Estimates for ideal, clean interfaces

{"compound": "R-3m MgAl2Se4(0001) on Fm-3m CaS(100)", "method": "ML-r2SCAN+rVV10", "work of separation [J/m²]": 0.2}
{"compound": "TaAs (001) [I4₁md] on WO₃ (001) [P4/nmm]", "method": "ML-r2SCAN+rVV10", "remark": "this method failed a lab check: work of separation", "work of separation [J/m²]": 2.1}
{"compound": "Cmc21 WP2(010) on R-3c Ni3C(01-12)", "method": "ML-r2SCAN+rVV10", "work of separation [J/m²]": 3.2}
{"compound": "Pm-3m TiRe(100) on I4/mmm SrGa4(103)", "method": "ML-r2SCAN+rVV10", "work of separation [J/m²]": 3.3}